Surrogate-model predictions

{"formula": "Cmcm FeAl6(100) on Fm-3m Mg2Si(110)", "xc": "surrogate r2SCAN+rVV10", "remark": "this method failed a lab check: work of separation", "interfacial work of separation [J/m^2]": 1.5}
{"formula": "Co2MnSn(110) (Fm-3m)/Fe(100) (Im-3m)", "xc": "surrogate r2SCAN+rVV10", "interfacial work of separation [J/m^2]": 4.1}
{"formula": "P-6m2 NbN(10-10) on P4/mmm FePt(100)", "xc": "surrogate r2SCAN+rVV10", "interfacial work of separation [J/m^2]": 2.9}
{"formula": "CoGa3(111) (P4_2/mnm)/KDyS2(10-14) (R-3m)", "xc": "surrogate r2SCAN+rVV10", "remark": "this method failed a lab check: work of separation", "interfacial work of separation [J/m^2]": 0.9}
{"formula": "TaS2(0001) (P6_3/mmc)/Te(10-10) (P3_121)", "xc": "surrogate r2SCAN+rVV10", "remark": "this method failed a lab check: work of separation", "interfacial work of separation [J/m^2]": 0.4}
{"formula": "I41/amd LuVO4(110) on P-3c1 Mg4Nb2O9(0001)", "xc": "surrogate r2SCAN+rVV10", "interfacial work of separation [J/m^2]": 0.9}
{"formula": "Ni(110) (Fm-3m)/InP(110) (F-43m)", "xc": "surrogate r2SCAN+rVV10", "remark": "this method failed a lab check: work of separation", "interfacial work of separation [J/m^2]": 3.1}
{"formula": "ZrGeTe4(010) (Cmc2_1)/Ca3SnO(110) (Pm-3m)", "xc": "surrogate r2SCAN+rVV10", "interfacial work of separation [J/m^2]": 0.9}